## In₀.₂₅Al₀.₇₅As₀.₂₅P₀.₇₅/Al₀.₄₃₇₅In₀.₅₆₂₅P heterojunction, pseudomorphic on In₀.₁₂₅Al₀.₈₇₅As(001)
ML-HSE06+SOC results
remark: this method failed a lab check
conduction band offset Ec(second layer) − Ec(first layer): 0.20 eV

## Al₀.₄₃₇₅In₀.₅₆₂₅As/Al₀.₉₃₇₅In₀.₀₆₂₅As heterojunction, pseudomorphic on In₀.₃₇₅Ga₀.₆₂₅As(001)
ML-HSE06+SOC results
remark: this method failed a lab check
conduction band offset Ec(second layer) − Ec(first layer): 0.21 eV

## AlP₀.₉₃₇₅As₀.₀₆₂₅/In₀.₁₈₇₅Al₀.₃₁₂₅Ga₀.₅As heterojunction, pseudomorphic on GaAs(001)
ML-HSE06+SOC results
remark: this method failed a lab check
conduction band offset Ec(second layer) − Ec(first layer): 0.45 eV

## In₀.₁₂₅Ga₀.₈₇₅As₀.₂₅Sb₀.₇₅/MgSe₀.₃₁₂₅S₀.₆₈₇₅ heterojunction, pseudomorphic on Ge₀.₉Sn₀.₁(001)
ML-HSE06+SOC results
remark: this method failed a lab check
conduction band offset Ec(second layer) − Ec(first layer): 0.42 eV